| crystal | symmetry | theory | conduction-band effective mass [m₀] |
|---|---|---|---|
| RbCsMgBr4 | P2_1/m, monoclinic | ML-r2SCAN+rVV10 | 0.36 |
| Cs3KSnO4 | Cc | ML-r2SCAN | 0.44 |
| ZnSiS3 | C222_1, orthorhombic | ML-r2SCAN+rVV10 | 0.57 |
| Mg2Zn3Fe5F20 | P2/c, monoclinic | ML-r2SCAN+U | 0.53 |